ML estimates for possibly hypothetical materials (not simulated directly):

Calculations on Ba2Ir(OH)8 [P21/c] with ML-r²SCAN yield a separation of the two highest valence bands in the VBM spin channel of 0.011 eV. Calculations on CaSnF4 [P4/nmm] with ML-r2SCAN+rVV10 shifted to the HSE06 gap yield a predicted excess of the optical onset over the energy gap of 0.194 eV. Calculations on Sm3Rh7As4 [C2/m] with ML-r²SCAN yield a 450 nm reflectance of 48.9 %. With ML-r2SCAN+rVV10 with HSE06 band edges, we obtain for sulfur-site fluorine (FS) in ordered W0.5Mo0.5S2 [P-3m1] (in the growth limit that most favours this defect) (remark: further charges may be stable) an E_f(q = 0, E_F = E_VBM) of 1.47 eV. With ML-r2SCAN+rVV10, we obtain for Zn2Ca2O3(OH)2 [P-3m1] a valence-band hole effective mass within the ab plane of 1.59 m₀. With ML-r²SCAN, we obtain for TiPdAgY [F-43m] a resistivity–mean free path product (ρλ) of 13.3 ×10⁻¹⁶ Ω m². With ML-r2SCANh, we obtain for LaNdTe3As2Se3 [P-1] a density of 5.78 g/cc. Calculations on PdMn2F [Cm] with ML-r2SCAN+rVV10 yield a C33 of 131 GPa. Calculations on Hf5ZrRu4 [P4/mmm] with ML-r²SCAN yield a product of bulk resistivity and mean free path (ρ_0λ) along the optimal axis of 16.8 ×10⁻¹⁶ Ω m². With ML-r2SCAN with HSE06 band edges, we obtain for aluminum-site silicon (SiAl) in AlN [P63mc] (remark: further charges may be stable) a (+/0) defect level below the bottom of the conduction band of 0.12 eV. With ML-r²SCAN, we obtain for Mg3Sc2Ga19Fe10 [P4/mmm] a D(E_F) of 0.368 per eV per atom. With ML-r2SCAN+rVV10 with HSE06 band edges, we obtain for PbTe(110)/ScAuSn(110) a conduction band offset of PbTe with respect to ScAuSn of -0.70 eV. Calculations on RhAsS [Pmn21] with ML-r2SCAN+rVV10 and r2SCAN yield an absolute value of the hydrostatic piezoelectric charge coefficient of 0.31 pC/N. With ML-r2SCAN+rVV10, we obtain for ordered SnI1.5Br0.5 [P-3m1] a valence-band hole effective mass within the ab plane of 0.97 m₀. Calculations on YNi2 [P6/mmm] with ML-r²SCAN yield a 450 nm reflectance of 58.6 %. With ML-r²SCAN, we obtain for Mn2Co12P7 [P-6] a C11 of 351 GPa.